Surrogate-model predictions for possibly hypothetical materials (not simulated directly)

With ML-DFT-r2SCAN, we obtain for monoclinic F₃FrPd in P2₁/m, #11 (at 300 K) a median free path (heat carriers) of 4.5 nm.
Calculations on tetragonal ordered AlIn₁.₅Ga₀.₅Ag₂ in P-4m2, #115 with ML-DFT-r2SCAN yield a states at Fermi level of 0.344 per eV per atom.
With ML-DFT-r2SCAN, we obtain for monoclinic CrCu₄Te₄ in C2/m, #12 a largest atomic moment of 3.49 μB.
With ML-DFT-r2SCAN, we obtain for tetragonal AgAlGeSe₄ in I-4, #82 a zero point energy of 30.7 meV/atom.
With ML-r2SCAN+rVV10, we obtain for tetragonal Ag₄NpS₈Sc₃ in I4₁22, #98 an electron mass (in the ab plane) of 1.64 m_e.
With ML-DFT-r2SCAN, we obtain for Sr3Sb2O6 in P-1 (at 300 K) a median speed (heat carriers) of 2.09 km/s.
Calculations on Nd9In3N2 in P-3m1 with ML-DFT-r2SCAN yield a reflectance (dip in reflectance) of 45.8 %.
Calculations on orthorhombic AgSSbSe in Pnma, #62 with ML-DFT-r2SCAN yield an electron polaron binding of 20 meV.